According to ML-r²SCAN with hybrid band edges, the a-Tb2Si2O7–4H-SiC interface (remark: a learned potential made the glass; this method failed a lab check; 4f levels left out) has a conduction band offset (Tb2Si2O7 relative to 4H-SiC) of 1.59 eV. According to ML-r²SCAN with hybrid band edges, the a-Ta0.7Ga0.3O2.2–GaN interface (remark: a learned potential made the glass; this method failed a lab check) has a conduction band offset (Ta0.7Ga0.3O2.2 relative to GaN) of 1.51 eV. According to ML-r²SCAN with hybrid band edges, the a-Ti0.8Y0.2O1.9–4H-SiC interface (remark: a learned potential made the glass; this method failed a lab check) has a conduction band offset (Ti0.8Y0.2O1.9 relative to 4H-SiC) of -0.41 eV. At the ML-r²SCAN with hybrid band edges level, the a-Ge0.8Sr0.2O1.8–4H-SiC interface (remark: a learned potential made the glass; this method failed a lab check) shows a conduction band offset (Ge0.8Sr0.2O1.8 relative to 4H-SiC) of 0.08 eV. At the ML-r²SCAN with hybrid band edges level, amorphous La0.6Zr0.4O1.7 on Ge (remark: a learned potential made the glass; this method failed a lab check) shows a conduction band offset (La0.6Zr0.4O1.7 relative to Ge) of 2.71 eV. According to ML-r²SCAN with hybrid band edges, the a-Ta0.6Tm0.4O2.1–4H-SiC interface (remark: a learned potential made the glass; this method failed a lab check; 4f levels left out) has a conduction band offset (Ta0.6Tm0.4O2.1 relative to 4H-SiC) of 0.33 eV. According to ML-r²SCAN with hybrid band edges, the a-Zr0.7Ge0.3O2–Ge interface (remark: a learned potential made the glass; this method failed a lab check) has a conduction band offset (Zr0.7Ge0.3O2 relative to Ge) of 2.17 eV. According to ML-r²SCAN with hybrid band edges, amorphous Al0.8Er0.2O1.5 on GaN (remark: a learned potential made the glass; this method failed a lab check; 4f levels left out) has a conduction band offset (Al0.8Er0.2O1.5 relative to GaN) of 2.32 eV. At the ML-r²SCAN with hybrid band edges level, the a-Hf0.6Si0.4O1.16In0.5–InAlAs2 interface (remark: a learned potential made the glass; this method failed a lab check) shows a conduction band offset (Hf0.6Si0.4O1.16In0.5 relative to InAlAs2) of 0.95 eV. At the ML-r²SCAN with hybrid band edges level, the a-Hf0.7Ti0.3O1.45N0.36–4H-SiC interface (remark: a learned potential made the glass; this method failed a lab check) shows a conduction band offset (Hf0.7Ti0.3O1.45N0.36 relative to 4H-SiC) of -0.20 eV. At the ML-r²SCAN with hybrid band edges level, the a-Si0.7Al0.3N1.23–Ge interface (remark: a learned potential made the glass; this method failed a lab check) shows a conduction band offset (Si0.7Al0.3N1.23 relative to Ge) of 2.31 eV. According to ML-r²SCAN with hybrid band edges, the a-La0.9Ge0.1O1.13N0.28–4H-SiC interface (remark: a learned potential made the glass; this method failed a lab check) has a conduction band offset (La0.9Ge0.1O1.13N0.28 relative to 4H-SiC) of 0.00 eV. According to ML-r²SCAN with hybrid band edges, the a-Ca2Y2O5–4H-SiC interface (remark: a learned potential made the glass; this method failed a lab check) has a conduction band offset (Ca2Y2O5 relative to 4H-SiC) of -0.36 eV. At the ML-r²SCAN with hybrid band edges level, the a-Sm2O3–GaN interface (remark: a learned potential made the glass; this method failed a lab check; 4f levels left out) shows a conduction band offset (Sm2O3 relative to GaN) of 1.16 eV. According to ML-r²SCAN with hybrid band edges, the a-Mg0.8Al0.2O1.1–GaN interface (remark: a learned potential made the glass; this method failed a lab check) has a conduction band offset (Mg0.8Al0.2O1.1 relative to GaN) of 1.25 eV. According to ML-r²SCAN with hybrid band edges, the a-B2Ti2O7–GaP interface (remark: a learned potential made the glass; this method failed a lab check) has a conduction band offset (B2Ti2O7 relative to GaP) of 0.66 eV. At the ML-r²SCAN with hybrid band edges level, the a-Hf0.7B0.3O1.85–4H-SiC interface (remark: a learned potential made the glass; this method failed a lab check) shows a conduction band offset (Hf0.7B0.3O1.85 relative to 4H-SiC) of 1.25 eV. At the ML-r²SCAN with hybrid band edges level, the a-Nb0.8B0.2O2.3–1L-WS2 interface (remark: a learned potential made the glass; this method failed a lab check) shows a conduction band offset (Nb0.8B0.2O2.3 relative to WS2) of -0.02 eV. According to ML-r²SCAN with hybrid band edges, the a-B0.6Zn0.4O0.79N0.34–4H-SiC interface (remark: a learned potential made the glass; this method failed a lab check) has a conduction band offset (B0.6Zn0.4O0.79N0.34 relative to 4H-SiC) of 1.06 eV. At the ML-r²SCAN with hybrid band edges level, the a-Al0.7Tb0.3O0.6N0.6–GaN interface (remark: a learned potential made the glass; this method failed a lab check; 4f levels left out) shows a conduction band offset (Al0.7Tb0.3O0.6N0.6 relative to GaN) of 1.27 eV. At the ML-r²SCAN with hybrid band edges level, amorphous Hf0.8Er0.2O2.3 on 4H-SiC (remark: a learned potential made the glass; this method failed a lab check; 4f levels left out) shows a conduction band offset (Hf0.8Er0.2O2.3 relative to 4H-SiC) of 0.86 eV. According to ML-r²SCAN with hybrid band edges, amorphous Hf0.9Zr0.1O2 on 4H-SiC (remark: a learned potential made the glass; this method failed a lab check) has a conduction band offset (Hf0.9Zr0.1O2 relative to 4H-SiC) of 0.82 eV. According to ML-r²SCAN with hybrid band edges, the a-Mg0.6Sb0.4O1.2–GaN interface (remark: a learned potential made the glass; this method failed a lab check) has a conduction band offset (Mg0.6Sb0.4O1.2 relative to GaN) of 0.63 eV. According to ML-r²SCAN with hybrid band edges, the a-Tl2O3–1L-WSe2 interface (remark: a learned potential made the glass; this method failed a lab check) has a conduction band offset (Tl2O3 relative to WSe2) of 0.19 eV.